Surrogate-model predictions for possibly hypothetical materials.

When tetragonal CaFePdAs2 (space group I-4m2, tetragonal) is calculated with ML-DFT (r2SCAN), the bare plasma frequency ωpl is 2.22 eV.

We ran ML-DFT (r2SCAN) on orthorhombic Y4IrSe2S (space group Imma, orthorhombic) and found that its bare plasma frequency ωpl is 2.57 eV.

When tetragonal TbLa2SbRh (space group P4/mmm, tetragonal) is calculated with ML-DFT (r2SCAN), the bare plasma frequency ωpl is 3.64 eV.

We ran ML-DFT (r2SCAN) on tetragonal La3Sn2 (space group P4/mbm, tetragonal) and found that its bare plasma frequency ωpl is 1.95 eV.

When tetragonal La2ThScAs4 (space group I4mm, tetragonal) is calculated with ML-DFT (r2SCAN), the bare plasma frequency ωpl is 3.29 eV.

We ran ML-DFT (r2SCAN) on tetragonal Nd3SmIn16Cu4Rh12 (space group P4_2/nmc, tetragonal) and found that its bare plasma frequency ωpl is 3.15 eV.

When trigonal Sr3Au4Ga2Ta2 (space group P-3m1, trigonal) is calculated with ML-DFT (r2SCAN), the bare plasma frequency ωpl is 2.98 eV.

We ran ML-DFT (r2SCAN) on hexagonal YN3MgB (space group P6/mmm, hexagonal) and found that its bare plasma frequency ωpl is 2.63 eV.

When orthorhombic Be2Nb8VB (space group Immm, orthorhombic) is calculated with ML-DFT (r2SCAN), the bare plasma frequency ωpl is 3.44 eV.

We ran ML-DFT (r2SCAN) on Ir2Au2Ga (space group R3m) and found that its bare plasma frequency ωpl is 5.69 eV.

We ran ML-DFT (r2SCAN) on orthorhombic Cu4Ni3Ag10Ru2Au12 (space group Pmmm, orthorhombic) and found that its bare plasma frequency ωpl is 4.44 eV.

When tetragonal Y2BiO2 (space group I4/mmm, tetragonal) is calculated with ML-DFT (r2SCAN), the bare plasma frequency ωpl is 4.89 eV.

We ran ML-DFT (r2SCAN) on Sc4Ni2InSb4 (space group C2/m) and found that its bare plasma frequency ωpl is 2.06 eV.

When orthorhombic La2InGa2 (space group Cmmm, orthorhombic) is calculated with ML-DFT (r2SCAN), the bare plasma frequency ωpl is 3.33 eV.

When Hf4GaC2P (space group C2/m) is calculated with ML-DFT (r2SCAN), the bare plasma frequency ωpl is 3.60 eV.

We ran ML-DFT (r2SCAN) on Sc3VSi2 (space group F222) and found that its bare plasma frequency ωpl is 1.39 eV.

We ran ML-DFT (r2SCAN) on tetragonal Ti3Re2Au (space group P4/mmm, tetragonal) and found that its bare plasma frequency ωpl is 4.43 eV.

When hexagonal V4SiN3 (space group P6_3/mmc, hexagonal) is calculated with ML-DFT (r2SCAN), the bare plasma frequency ωpl is 3.22 eV.

We ran ML-DFT (r2SCAN) on rhombohedral Zr3Ni8Zn (space group R3m, rhombohedral) and found that its bare plasma frequency ωpl is 2.44 eV.

We ran ML-DFT (r2SCAN) on tetragonal WFeAl (space group I4mm, tetragonal) and found that its bare plasma frequency ωpl is 3.79 eV.

When Hf2Ta3Ge4 (space group P21/c) is calculated with ML-DFT (r2SCAN), the bare plasma frequency ωpl is 3.28 eV.

We ran ML-r²SCAN+rVV10 on tetragonal PbBi4Sb4Se (space group I4, tetragonal) and found that its bare plasma frequency ωpl is 1.69 eV.

We ran ML-DFT (r2SCAN) on Li2AlRh (space group F-43m) and found that its r2SCAN plasma frequency is 6.69 eV.

We ran ML-DFT (r2SCAN) on hexagonal SrCaLaIn4Ag2 (space group P6_3/mmc, hexagonal) and found that its bare plasma frequency ωpl is 3.04 eV.